Surrogate-model predictions

At the ML-HSE06 level, the Ta_Hf-Te_O complex in monoclinic HfO2 (remark: shallow levels aren't counted) shows a +1/0 ionization level above the VBM of 4.38 eV.
According to ML-estimated HSE06, Al substituting for C adjacent to the Li interstitial in 4H-SiC (space group P63mc) has a binding energy (positive if they attract) (between neutral defects) of 2.87 eV.